Values estimated by a neural network for materials that may not exist (not calculations)

* trigonal ordered CaZnSe0.8S1.2 [P3]: ML-r2SCAN+rVV10 atomization energy per atom with SOC 4.00 eV atom⁻¹
* hexagonal Sr3S2O9 [P63/mmc]: ML-DFT (r2SCAN) atomization energy per atom with SOC 5.10 eV atom⁻¹
* tetragonal TiTa2Si5 [I4/mmm]: ML-DFT (r2SCAN) atomization energy per atom with SOC 5.84 eV atom⁻¹
* HfTiO4 [P1]: ML-DFT (r2SCAN) atomization energy per atom with SOC 7.16 eV atom⁻¹
* monoclinic Cr2Ni4Pt3 [C2/m]: ML-DFT (r2SCAN) atomization energy per atom with SOC 4.67 eV atom⁻¹
* tetragonal Tb2Cu2In [P4/mbm]: ML-DFT (r2SCAN) atomization energy per atom with SOC 4.07 eV atom⁻¹
* monoclinic Al14Cr3W7S11 [C2/m]: ML-DFT (r2SCAN) atomization energy per atom with SOC 4.81 eV atom⁻¹
* Y5PtS4 [I4/mmm]: ML-DFT (r2SCAN) atomization energy per atom with SOC 5.79 eV atom⁻¹